Task: estimate the ML-r²SCAN result for monoclinic Y₂Ge₂O₇(10-1) (space group P2₁/c) (from the bulk band edges).
Answer: ionization potential 7.51 eV

Q: What does ML-r²SCAN give for monoclinic Mg₃Sb₂(31-3) (space group C2/m) (from the bulk band edges)?
A: The ionization potential is 4.35 eV.

Task: estimate the ML-r²SCAN result for monoclinic Ba₄Bi₂Sb₂TeO₁₄(11-2) (space group C2/m) (from the bulk band edges).
Answer: ionization potential 4.77 eV

Task: estimate the ML-HSE06 result for orthorhombic La₂ZnS₄(001) (space group Pnma) (from the bulk band edges).
Answer: ionization potential 6.55 eV

Q: What does ML-HSE06 give for tetragonal ordered Ba₀.₅Ca₀.₅Se(100) (space group P4/nmm) (from the bulk band edges)?
A: The ionization potential is 4.98 eV.

Task: estimate the ML-HSE06 result for tetragonal CsICl(110) (space group I4/mmm) (from the bulk band edges).
Answer: ionization potential 6.17 eV

Q: What does ML-HSE06 give for the (10-1) surface of Rb2SiNiSe5 (space group P21) (from the bulk band edges)?
A: The ionization potential is 4.88 eV.

Task: estimate the ML-r²SCAN result for monoclinic Nb₂O₅(010) (space group C2/m) (from the bulk band edges).
Answer: ionization potential 6.94 eV

Task: estimate the ML-HSE06 result for thortveitite-type Cu₂As₂O₇(31-2) (from the bulk band edges).
Answer: ionization potential 8.63 eV

Task: estimate the ML-r²SCAN+U result for 4H-Ba₀.₅Sr₀.₅MnO₃(10-12) (from the bulk band edges).
Answer: ionization potential 6.08 eV

Task: estimate the ML-HSE06 result for the (110) surface of SrCu2O3 (space group Pmmn) (from the bulk band edges).
Answer: ionization potential 5.88 eV

Task: estimate the ML-HSE06 result for triclinic GaS₂(010) (space group P-1) (from the bulk band edges).
Answer: ionization potential 6.01 eV

Q: What does ML-HSE06 give for the (100) surface of LiGaTe2 (space group P-4m2) (from the bulk band edges)?
A: The ionization potential is 5.69 eV.

Task: estimate the ML-HSE06 result for triclinic FeC₆H₂O₄Br₂·2H₂O(100) (space group P-1) (from the bulk band edges).
Answer: ionization potential 5.70 eV

Task: estimate the ML-HSE06 result for the (110) surface of Sr5As2OSe (space group P4/mmm) (from the bulk band edges).
Answer: ionization potential 2.41 eV

Q: What does ML-HSE06 give for monoclinic Co(SO₄)₂(010) (space group C2/m) (from the bulk band edges)?
A: The ionization potential is 9.76 eV.

Task: estimate the ML-r²SCAN result for the (100) surface of K3CeU2S6 (space group C2/m) (from the bulk band edges).
Answer: ionization potential 2.32 eV

Task: estimate the ML-HSE06 result for tetragonal CsLiBeI₃Cl(110) (space group I4/m) (from the bulk band edges).
Answer: ionization potential 6.56 eV

Task: estimate the ML-HSE06 result for tetragonal SmZnSbO(001) (space group P4/nmm) (from the bulk band edges) (remark: 4f levels left out).
Answer: ionization potential 4.77 eV

Q: What does ML-HSE06 give for the (100) surface of Rb2Al2O(OH)6 (space group Aea2) (from the bulk band edges)?
A: The ionization potential is 6.51 eV.

Q: What does ML-HSE06 give for the (112) surface of MgZnGe2O6 (space group C2/c) (from the bulk band edges)?
A: The ionization potential is 8.62 eV.

Q: What does ML-r²SCAN give for triclinic AlAgBiPO₆(001) (space group P-1) (from the bulk band edges)?
A: The ionization potential is 5.55 eV.

Q: What does ML-r²SCAN+rVV10 give for tetragonal In₂TeS₂(110) (space group I4₁md) (from the bulk band edges)?
A: The ionization potential is 5.81 eV.

Task: estimate the ML-HSE06 result for rhombohedral ZnMnO₂(10-14) (space group R-3m) (from the bulk band edges).
Answer: ionization potential 4.72 eV